# Neural-network predictions (not simulated directly)

ZrO2–Al2O3 glass (90.7 mol% ZrO2, 9.3 mol% Al2O3) was studied in ML-r2SCAN with HSE06's shift (remark: a learned potential made the glass; this method failed a lab check), where its estimated Tauc-plot optical bandgap equals 5.16 eV.
triclinic Th12H24CoN18O10 (P-1, no. 2) was studied in ML-r2SCAN+rVV10, where its formation energy per atom equals -1.62 eV per atom.
Within ML-RPBE, tetragonal LaIr4B4(001) (P42/n, no. 86) is found to have a DFT (RPBE) adsorption energy for N* of -0.62 eV.
Within ML-r2SCAN+rVV10, C14H32CaN10O16 (P-1) is found to have a CBM effective mass of 12.6 m₀.
cubic ZrC(100) (Fm-3m, no. 225) was studied in ML-RPBE, where its DFT (RPBE) adsorption energy for O* equals 0.03 eV.
the interface of Ba0.5Pb0.5ZrO3 with PbZr0.5Ti0.5O3 on a (001) KNbO3 substrate was studied in an ML model of a dielectric-dependent hybrid + spin-orbit coupling (remark: this method failed a lab check), where its VBO (Ba0.5Pb0.5ZrO3 − PbZr0.5Ti0.5O3) equals -0.23 eV.
Within ML-r2SCAN+rVV10, the Ir (001)–VSi2 (11−21) (C40 structure) interface (remark: this method failed a lab check) is found to have an ideal work of separation of 5.30 J/m2.
Within ML-r2SCAN on a learned potential's paths, Ca_{i} migration in hexagonal CaGaSn (P63/mmc, no. 194) (path: the easiest) is found to have an activation barrier for hopping of 0.80 eV.